barium cobaltite in P-1 | ML-r2SCAN+U (remark: without LO-TO splitting) | highest zone-center phonon frequency 706 cm-1
Rh3InSe2S3 in P212121 | ML-r2SCAN | electronic permittivity by r2SCAN 21
BiMg2SbO6 in P21/c | ML-HSE06 | estimated band gap 4.0 eV
P4/nmm SmSF(001) grown on P63/mmc C(0001) | ML-r2SCAN+rVV10 (remark: this method failed a lab check) | work of separation 0.3 J/m²